According to ML-r²SCAN+rVV10, the TiN(001)/IrO₂(110) (rutile type) interface (remark: this method failed a lab check) has a work of separation of 2.96 J/m².
At the ML-r²SCAN+rVV10 level, the In(101)/Sc₂Si₂O₇(111) (thortveitite type) interface (remark: this method failed a lab check) shows a work of separation of 0.43 J/m².
According to ML-r²SCAN+rVV10, the Ni(111)/V₂C(111) (ζ-Fe2N type) interface (remark: this method failed a lab check) has a work of separation of 4.03 J/m².
According to ML-r²SCAN+rVV10, the Be(0001)/LaScO₃(001) (orthorhombic perovskite type) interface (remark: this method failed a lab check) has a work of separation of 1.50 J/m².
According to ML-r²SCAN+rVV10, the Rh(001)/V₂C(110) (ζ-Fe2N type) interface (remark: this method failed a lab check) has a work of separation of 5.30 J/m².
According to ML-r²SCAN+rVV10, the Ir(111)/Ni₂Si(100) (Co2Si type) interface (remark: this method failed a lab check) has a work of separation of 4.21 J/m².
According to ML-r²SCAN+rVV10, the Zn(0001)/VB(111) (CrB type) interface (remark: this method failed a lab check) has a work of separation of 2.49 J/m².
At the ML-r²SCAN+rVV10 level, Cu3Au(111) on B-ended ScB2(11−21) (aluminium diboride structure) (remark: this method failed a lab check) shows a work of separation of 3.27 J/m².
According to ML-r²SCAN+rVV10, the Mo(110)/Bi₂O₃(010) (bismite type) interface (remark: this method failed a lab check) has a work of separation of 1.88 J/m².
According to ML-r²SCAN+rVV10, Ir(001) on YB2(10−11) (aluminium diboride structure) (remark: this method failed a lab check) has a work of separation of 4.61 J/m².
According to ML-r²SCAN+rVV10, Ir(001) on ZnTiO3(0001) (ilmenite structure) (remark: this method failed a lab check) has a work of separation of 1.34 J/m².
At the ML-r²SCAN+rVV10 level, the Ru(0001)/TaN-terminated Ta₂N(11−21) (ε-Fe2N type) interface (remark: this method failed a lab check) shows a work of separation of 4.96 J/m².
At the ML-r²SCAN+rVV10 level, the Mo(110)/WSi₂(001) (molybdenum disilicide type) interface (remark: this method failed a lab check) shows a work of separation of 4.73 J/m².
According to ML-r²SCAN+rVV10, the Fe(110)/Sb₂O₃(100) (valentinite type) interface (remark: this method failed a lab check) has a work of separation of 0.88 J/m².
At the ML-r²SCAN+rVV10 level, NiAl(110) on GeO2(100) (rutile structure) (remark: this method failed a lab check) shows a work of separation of 1.27 J/m².
According to ML-r²SCAN+rVV10, Ba(110) on GaPO4(01−12) (berlinite structure) (remark: this method failed a lab check) has a work of separation of 2.21 J/m².
At the ML-r²SCAN+rVV10 level, Ce(001) on WO3(−101) (monoclinic tungsten trioxide structure) (remark: this method failed a lab check) shows a work of separation of 2.99 J/m².
According to ML-r²SCAN+rVV10, the La(111)/MoSi₂(101) (molybdenum disilicide type) interface (remark: this method failed a lab check) has a work of separation of 3.22 J/m².
At the ML-r²SCAN+rVV10 level, the AgMg(110)/C-terminated Ti₃AlC(001) (antiperovskite type) interface (remark: this method failed a lab check) shows a work of separation of 2.11 J/m².
According to ML-r²SCAN+rVV10, the Ce(001)/SiO₂(111) (α-cristobalite structure) interface (remark: this method failed a lab check) has a work of separation of 1.54 J/m².
According to ML-r²SCAN+rVV10, the Al₃Sc(111)/SrO(001) (rock salt type) interface (remark: this method failed a lab check) has a work of separation of 0.93 J/m².
At the ML-r²SCAN+rVV10 level, the TiN(001)/V-terminated SrVO₃(001) (cubic perovskite type) interface (remark: this method failed a lab check) shows a work of separation of 2.07 J/m².
According to ML-r²SCAN+rVV10, the Ce(001)/NiSi(210) (MnP type) interface (remark: this method failed a lab check) has a work of separation of 3.23 J/m².
According to ML-r²SCAN+rVV10, the Co(0001)/Nb₂C(01−11) (anti-CdI2 type) interface (remark: this method failed a lab check) has a work of separation of 3.97 J/m².
At the ML-r²SCAN+rVV10 level, Co(0001) on Mo-ended MoC(0001) (tungsten carbide structure) (remark: this method failed a lab check) shows a work of separation of 4.88 J/m².
At the ML-r²SCAN+rVV10 level, In(101) on Na2O(110) (antifluorite structure) (remark: this method failed a lab check) shows a work of separation of 0.96 J/m².
According to ML-r²SCAN+rVV10, the Nb(110)/Mo₂C(110) (ζ-Fe2N type) interface (remark: this method failed a lab check) has a work of separation of 4.62 J/m².
At the ML-r²SCAN+rVV10 level, the Y(0001)/TaN(110) (rock salt structure) interface (remark: this method failed a lab check) shows a work of separation of 3.75 J/m².
According to ML-r²SCAN+rVV10, the Zn(0001)/Li₃PO₄(010) (lithiophosphate type) interface (remark: this method failed a lab check) has a work of separation of 0.42 J/m².
At the ML-r²SCAN+rVV10 level, the Y(0001)/TaC(001) (rock salt type) interface (remark: this method failed a lab check) shows a work of separation of 2.86 J/m².
At the ML-r²SCAN+rVV10 level, the CuPd(110)/TaN(11−20) (ε-TaN structure) interface (remark: this method failed a lab check) shows a work of separation of 2.30 J/m².
According to ML-r²SCAN+rVV10, the Os(0001)/Pt₂Si(112) (ThH2 type) interface (remark: this method failed a lab check) has a work of separation of 4.04 J/m².